Read every value below as a machine-learned estimate of what the stated method would give, not as a calculation or measurement. Some random noise has been added.

Modelling Pt on Ge's site next to interstitial Cr in zinc-blende SiGe (F-43m, an ordered alloy) with ML-estimated HSE06 hybrid DFT, one finds that the binding energy of the complex (energy cost of separating the pair) for neutral defects is 1.66 eV.
Turning to a film of Sb(0001) on V-terminated SrVO3(001) with 6.9e14 atoms/cm² of H at the interface (remark: this method has passed no lab check, and failed one on pairs that react), the ML-estimated r²SCAN+rVV10 relaxed work of separation amounts to about 0.4 J/m^2.
Entry for Zn on the Ge sublattice at the plane of contact between La2Ni3 and Ge(110) (remark: an idealized interface): ML-estimated r2SCAN meta-GGA segregation energy (final minus initial energy as the dopant leaves the semiconductor interior for the best interface site) = about -0.8 eV.
At the ML-estimated HSE06 hybrid DFT level, the binding energy (positive if they attract) (between neutral defects) for Pt at an interstitial site paired with a Bi-for-O substitution in bixbyite diindium trioxide (Ia3̄, #206) is about 2.38 eV.
ML-estimated r2SCAN meta-GGA | an interface between YSi (CrB type) and Ge(110) containing an extra Sc atom between lattice sites (remark: an idealized interface) | segregation energy (negative when the best interface site is more stable than a site inside the semiconductor) | -2.4 eV
The ML-estimated r²SCAN+rVV10 prediction for the relaxed work of adhesion of an overlayer of Au(111) on MoB(112) with B at 9.5 atoms per nm² at the buried interface (remark: this method has passed no lab check, and failed one on pairs that react) is 2.2 J/m^2.
For the binding energy E_b (neutral defects, > 0 is attractive) for substitutional As on the Si site adjacent to interstitial Zr in zinc-blende SiGe (an ordered alloy), the ML-estimated HSE06 hybrid DFT value is 0.56 eV.
Q: What is the ML-estimated HSE06 hybrid DFT trap binding energy (last interstitial only, all species neutral, positive if trapped) for diamond-cubic Ge (Fd-3m) containing an extra Ag atom between lattice sites attached to the dopant-decorated vacancy Te3V? A: 1.7 eV.
The table lists the ML-estimated HSE06 hybrid DFT E_bind for neutral pair from neutral constituents (positive = bound) for the complex formed by a vanadium-on-Mo substitution and a Cl-on-S substitution in 2H-molybdenum(IV) sulfide (P63/mmc) as 1.23 eV.
Here the complex binding energy (positive means attraction) for neutral pair from neutral constituents for the Na–S complex (Naᵢ–Sᵢ) in CuAu-type In₀.₅Ga₀.₅As (an ordered alloy) is given by ML-estimated HSE06 hybrid DFT as 0.8 eV.
The binding energy (positive if they attract) (between neutral defects) that ML-estimated HSE06 hybrid DFT assigns to a W–Al defect pair (W_i–Al_i) in beta-Ga2O3 (C2/m) is -0.7 eV.
For the (Sᵢ + Znᵢ) complex in β-silicon nitride (P6₃/m, No. 176), the ML-estimated HSE06 hybrid DFT pairing energy (isolated defects minus complex) for neutral pair from neutral constituents is 3.49 eV.
Modelling Na on La's site next to interstitial Fe in hexagonal La2O3 (P-3m1) with ML-estimated HSE06 hybrid DFT, one finds that the pairing energy (positive means attraction) for neutral pair from neutral constituents is 4.9 eV.
